Approximate values from a learned model for possibly hypothetical materials.

K2S(NH2)4 [P-1] by ML-r²SCAN -> optical dielectric constant 2.69
1L-BiOCl/Os(0001) interface by ML-r²SCAN+rVV10 with HSE06 band edges (remark: this method failed a lab check) -> φBn -0.11 eV
NbKTe2 [R3m, No. 160] by ML-r²SCAN+rVV10 -> predicted E_gap 0.72 eV
TiMn2CaO6 [R3, No. 146] by ML-r²SCAN+U -> electron effective mass m* 2.07 m_0